Formula; Method; Remark; Effective work function [eV]
La₃Au in contact with silica; ML-DFT-r2SCAN; "a learned potential made the glass; this method failed a lab check"; 3.14
crystalline MoTiN2 on amorphous Al2O3 with 2 O/nm² between them; ML-DFT-r2SCAN; "a learned potential made the glass; this method failed a lab check"; 4.63